# A fitted model's guesses for real and hypothetical materials

ScRuP2O8 (#11) | ML-r2SCAN+U+rVV10 | predicted band gap E_g: 0.92 eV
TiLaSi2 (#129) | ML-r2SCAN+rVV10 | predicted band gap E_g: 0.00 eV